Machine-learning estimates, not calculations

alpha-Al2O3 [R-3c], Cl on O's site next to interstitial vanadium (V, which isn't a vacancy); estimated HSE06; pair binding energy ((Cl_{O}-vanadium_{i})^{3+} from Cl_{O}^{+} + vanadium_{i}^{2+}, isolated defects minus complex): -0.7 eV
α-quartz SiO2, S at a site normally held by O as a nearest neighbour of the Nb_Si substitutional defect; ML-estimated HSE06 (remark: shallow levels aren't counted); 0/-1 level below the conduction band minimum: 1.99 eV
Ga2O3 [C2/m], vanadium migration by the interstitial mechanism, β-phase, charge +4; ML-predicted hybrid DFT (HSE06); migration barrier: 0.98 eV
wurtzite AlN, nearest-neighbor pair of a N interstitial and an Al vacancy; estimated HSE06 (remark: shallow levels aren't counted); thermodynamic 0/-1 level above the valence band: 2.89 eV